Machine-learning estimates, not calculations

| formula | functional | remark | work of separation [J/m²] |
|---|---|---|---|
| Pa-3 PdSb2(111) on P63/mmc BaAgP(0001) | estimated r²SCAN+rVV10 | this method failed a lab check: work of separation | 1.05 |
| hexagonal MoTe₂(0001)/SrS(100) | estimated r²SCAN+rVV10 | - | 0.36 |